All values below are estimates from a machine-learned model of what the named method would give, not calculations or measurements. Some random noise has been added.

ML-estimated HSE06 | a defect pair of Sr replacing In and a Cl interstitial (Sr_In–Clᵢ) in CuAu-type InGaAs₂ (ordered alloy phase) | E_b for neutral defects (positive if bound) | about 1.21 eV
Note on the Sn-Cd pair (Sn_Ge–Cd_Ge) in zinc-blende SiGe (F4̄3m, cubic, long-range-ordered alloy): Eb (neutral defects, isolated defects minus complex) with ML-estimated HSE06 is about 0.5 eV.
The ML-estimated r²SCAN+rVV10 result for the impurity-modified work of separation of a layer of Ta (110) on a substrate of MoSi-terminated Mo3Si (001) with N impurities at 1.3e15 cm⁻² sandwiched between them (remark: this method has passed no lab check, and failed one on pairs that react) is 2.4 J/m².
This section concerns a monovacancy with two Al substituted in its first shell in germanium, whose total binding energy (neutral cluster relative to all its separate neutral parts, positive if bound) in ML-estimated HSE06 is 0.68 eV.
Applied to PtSi (111) covered first with 2.3e14 atoms/cm² of H and then with Sn (100) (remark: this method has passed no lab check, and failed one on pairs that react), ML-estimated r²SCAN+rVV10 gives the work of separation as 1.2 J/m².
Next is the Co interstitial at the boundary between Si (110) and a film of Zn (hcp) (remark: an idealized interface), where ML-estimated r2SCAN puts the interfacial segregation energy at -1.6 eV.
The ML-estimated HSE06 data give the binding energy (positive if they attract) (between neutral defects) for interstitial Mn next to interstitial Na in diamond cubic Si (Fd-3m) as about 1.0 eV.
